{"compound": "rhombohedral CdGe7Sn6Te14", "space_group": "R3, no. 146", "method": "ML-r2SCAN+rVV10", "total (electronic + ionic) dielectric constant": 197}